Estimates from a network trained on simulations for real and hypothetical materials (not calculations)

Task: estimate the ML-r2SCAN meta-GGA result for tetragonal Ir2TaGa (P4/mmm).
Answer: elastic constant (C66) 100.0 GPa

Task: estimate the ML-r2SCAN shifted to the HSE06 gap result for monoclinic BaSrB4H16 (Cc).
Answer: efficiency of an ideal solar cell 0.5 μm thick by direct absorption 0.0 %

Q: What does ML-r2SCAN+rVV10 and r2SCAN give for monoclinic Y8ZnRu2Cl10 (Cc)?
A: The hole polaron binding is 64 meV.

Task: estimate the ML-r2SCAN+rVV10 result for tetragonal TaRu (101) grown on tetragonal Ag2ZnSnS4 (103).
Answer: shortest distance across 2.34 Å

Task: estimate the ML-r2SCAN meta-GGA result for the V_O^{0} defect in trigonal SrSi4O9 (P321) (O-rich).
Answer: change of net moment 0.00 μB

Q: What does ML-r2SCAN meta-GGA give for orthorhombic LaPd5Ge2 (Immm)?
A: The Debye temperature is 274 K.

Task: estimate the ML-r2SCAN meta-GGA result for rhombohedral Y4ZnFe4PtAu8 (R3m).
Answer: mean interband ε2 from 800 to 2500 nm 44.6

Q: What does ML-r2SCAN+rVV10 give for 81GeO2–10.3SiO2–6.2TiO2–2.6Bi2O3 glass (mol%) (remark: a learned potential made the glass)?
A: The mean bond length is 1.767 Å.